About these data: all values are estimated by a machine-learned model of the named method and are neither calculated nor measured. Some random noise has been added.

For La on Ge's site next to interstitial vanadium in zinc-blende SiGe (F-43m, an ordered alloy), the surrogate HSE06 binding energy (neutral defects, positive means attraction) is 2.32 eV.
The binding energy (positive if they attract) (between neutral defects) obtained with surrogate HSE06 for the Ru$_{\mathrm{Ge}}$–Re$_{\mathrm{Ge}}$ center in zinc-blende Si$_{0.5}$Ge$_{0.5}$ (modeled as an ordered alloy) is about 0.4 eV.
At the surrogate HSE06 level, the full dissociation energy (cost of separating the cluster into a vacancy and individual dopants, all neutral) for a vacant site bordered by two Ga and one P in substitutional positions in silicon is 4.7 eV.
The binding energy (neutral defects, energy released on pairing) for Br on Ge's site next to In on Si's site in zinc-blende SiGe (F-43m, an ordered alloy), according to surrogate HSE06, is about 1.8 eV.
Result for an extra Cr atom between lattice sites attached to a vacancy whose nearest neighbours include three Sb in diamond cubic silicon (Fd3̄m), surrogate HSE06 level, capture energy (drop in energy on adding one neutral interstitial to the neutral cluster): 2.2 eV.
The E<sub>bind</sub> (energy cost of separating the pair) for neutral pair from neutral constituents that surrogate HSE06 assigns to the Fe<sub>i</sub>-V<sub>Ge</sub> associate in zinc-blende Si<sub>0.5</sub>Ge<sub>0.5</sub> (modeled as an ordered alloy) is about 3.26 eV.
Evaluating the Eb (neutral defects, isolated defects minus complex) for an aluminum–boron defect pair (Al_Ge–B_Ge) in diamond-cubic germanium (#227) with surrogate HSE06 gives 0.2 eV.
Property: sequential binding energy (energy with which the preformed neutral cluster holds one further neutral interstitial); system: the complex formed when the B interstitial joins the vacancy-dopant cluster Mg3V in diamond cubic Si; surrogate HSE06 value: about 2.5 eV.
Entry for the ruthenium-hydrogen pair (Ru(Ge)–H(Ge)) in zinc blende SiGe (an ordered alloy): surrogate HSE06 E_bind (neutral pair from neutral constituents, isolated defects minus complex) = 0.26 eV.
Note on lanthanum at a substitutional site paired with interstitial palladium (La$_{Ge}$–Pd$_{i}$) in diamond-cubic germanium (Fd$\bar{3}$m, no. 227): E$_{bind}$ (neutral defects, positive if bound) with surrogate HSE06 is about 1.77 eV.
